Properties predicted by machine learning for known or invented materials

[ML-DFT-r2SCAN] Ba2P2S6 [P21/c, monoclinic], at a temperature of 300 K: isotope-pure lattice thermal conductivity (LTC) = 1.38 W m⁻¹ K⁻¹
[ML-DFT-r2SCAN] Ag2Bi3GaHgS8 [P1, triclinic], temperature: 300: κ_L (avg., isotopically pure, 300 K, r2SCAN-BTE) = 0.45 W m⁻¹ K⁻¹
[ML-DFT-r2SCAN] CsFO7P2Si [P21, monoclinic], at a temperature of 300 K: isotope-pure lattice thermal conductivity (LTC) = 2.05 W m⁻¹ K⁻¹
[ML-DFT-r2SCAN] InO4Ta [Cmcm, orthorhombic], at a temperature of 300 K: isotope-pure lattice thermal conductivity (LTC) = 12.6 W m⁻¹ K⁻¹
[ML-r²SCAN+U] BaCo2S4 [P21/m, monoclinic], at a temperature of 300 K: isotope-pure lattice thermal conductivity (LTC) = 7.3 W m⁻¹ K⁻¹
[ML-r²SCAN+rVV10] Ga2PbS4 [Ama2, orthorhombic]: κ_L (avg., isotopically pure, 300 K, r2SCAN-BTE) = 0.83 W m⁻¹ K⁻¹
[ML-DFT-r2SCAN] Al2Cs2LiO6Sm [Pbcm, orthorhombic], at a temperature of 300 K: isotope-pure lattice thermal conductivity (LTC) = 1.80 W m⁻¹ K⁻¹
[ML-DFT-r2SCAN] Ca2Ge3O8 [C2/m, monoclinic], temperature: 300: κ_L (avg., isotopically pure, 300 K, r2SCAN-BTE) = 8.3 W m⁻¹ K⁻¹
[ML-DFT-r2SCAN] ZrTa4TiO14 [I4/m], at 300 K: isotope-pure lattice thermal conductivity (LTC) = 3.15 W m⁻¹ K⁻¹
[ML-r²SCAN+rVV10] Mg2ZnTeSe2 [Cmc21], at 300 K: isotope-pure lattice thermal conductivity (LTC) = 9.6 W m⁻¹ K⁻¹
[ML-r²SCAN+rVV10] CeSbTe3 [R3m, rhombohedral]: κ_L (avg., isotopically pure, 300 K, r2SCAN-BTE) = 1.72 W m⁻¹ K⁻¹
[ML-r²SCAN+rVV10] ordered ZnSe0.5S0.5 [P-42c, tetragonal], at a temperature of 300 K: isotope-pure lattice thermal conductivity (LTC) = 19.0 W m⁻¹ K⁻¹
[ML-r²SCAN+U] F9Fe2La [C2/m, monoclinic], at a temperature of 300 K: isotope-pure lattice thermal conductivity (LTC) = 1.56 W m⁻¹ K⁻¹
[ML-DFT-r2SCAN] ClDyO [R-3m, rhombohedral], at a temperature of 300 K: isotope-pure lattice thermal conductivity (LTC) = 10.9 W m⁻¹ K⁻¹
[ML-DFT-r2SCAN] AlNaS2 [R-3m, rhombohedral], at a temperature of 300 K: isotope-pure lattice thermal conductivity (LTC) = 6.3 W m⁻¹ K⁻¹
[ML-DFT-r2SCAN] Ba2O8Pd3 [C2/m, monoclinic], at a temperature of 300 K: isotope-pure lattice thermal conductivity (LTC) = 8.5 W m⁻¹ K⁻¹
[ML-DFT-r2SCAN] CF2LuY [P3m1, trigonal], at a temperature of 300 K: isotope-pure lattice thermal conductivity (LTC) = 5.5 W m⁻¹ K⁻¹
[ML-r²SCAN+rVV10] MgZn2Te3 [Cc]: κ_L (avg., isotopically pure, 300 K, r2SCAN-BTE) = 11.8 W m⁻¹ K⁻¹
[ML-DFT-r2SCAN] Ba2O8SW [I-4, tetragonal], at a temperature of 300 K: isotope-pure lattice thermal conductivity (LTC) = 1.58 W m⁻¹ K⁻¹
[ML-r²SCAN+rVV10] O4SSr [Cmcm, orthorhombic]: κ_L (avg., isotopically pure, 300 K, r2SCAN-BTE) = 3.3 W m⁻¹ K⁻¹
[ML-r²SCAN+rVV10] RbSe24Te8Tl3Y4 [P21, monoclinic]: κ_L (avg., isotopically pure, 300 K, r2SCAN-BTE) = 0.35 W m⁻¹ K⁻¹
[ML-DFT-r2SCAN] AgPaVS4 [Imma]: κ_L (avg., isotopically pure, 300 K, r2SCAN-BTE) = 2.06 W m⁻¹ K⁻¹
[ML-DFT-r2SCAN] YCuSeS [P3m1], at 300 K: isotope-pure lattice thermal conductivity (LTC) = 3.21 W m⁻¹ K⁻¹
[ML-r²SCAN+rVV10] Cs4Ga3InSe8 [Cc, monoclinic], at a temperature of 300 K: isotope-pure lattice thermal conductivity (LTC) = 0.33 W m⁻¹ K⁻¹
[ML-r²SCAN+rVV10] Sr4PdSe3 [Pm-3m]: κ_L (avg., isotopically pure, 300 K, r2SCAN-BTE) = 6.6 W m⁻¹ K⁻¹
[ML-DFT-r2SCAN] Ba3Lu6O20Ti3Zn2 [Pnma, orthorhombic], at a temperature of 300 K: isotope-pure lattice thermal conductivity (LTC) = 2.66 W m⁻¹ K⁻¹
[ML-r²SCAN+rVV10] Ba2Eu2I11Se3Tl3 [Aea2, orthorhombic], at a temperature of 300 K: isotope-pure lattice thermal conductivity (LTC) = 0.240 W m⁻¹ K⁻¹
[ML-DFT-r2SCAN] Ga3Sc2Se21Y9 [R3, rhombohedral], temperature: 300: κ_L (avg., isotopically pure, 300 K, r2SCAN-BTE) = 0.81 W m⁻¹ K⁻¹
[ML-r²SCAN+rVV10] B2H6Ra [R3m, rhombohedral], temperature: 300: κ_L (avg., isotopically pure, 300 K, r2SCAN-BTE) = 2.29 W m⁻¹ K⁻¹
[ML-DFT-r2SCAN] GeHgP4Sc2 [I-42m, tetragonal], temperature: 300: κ_L (avg., isotopically pure, 300 K, r2SCAN-BTE) = 3.7 W m⁻¹ K⁻¹
[ML-DFT-r2SCAN] Lu2CrO6 [C2/c]: κ_L (avg., isotopically pure, 300 K, r2SCAN-BTE) = 1.98 W m⁻¹ K⁻¹
[ML-r²SCAN+rVV10] As2Cs2Pt [Cmcm, orthorhombic], temperature: 300: κ_L (avg., isotopically pure, 300 K, r2SCAN-BTE) = 0.49 W m⁻¹ K⁻¹